At the ML-r2SCAN+rVV10 with HSE06 band edges level, rhombohedral Ba3W2O9(11-20) with a tetragonal Sr2TiO4(001) overlayer shows a valence offset (film less substrate) of 0.79 eV.
According to an ML model of a learned potential, amorphous As27Ga20Si6S47 has a density of 3.33 g/cm³.
According to ML-r2SCAN+rVV10, NaAgSnTe2 [Pnma] has a hole mass of 0.63 m_e.
At the ML-DFT-HSE06 level, Al2Ba3O14Si4 [P321, No. 150] shows an estimated band gap of 6.41 eV.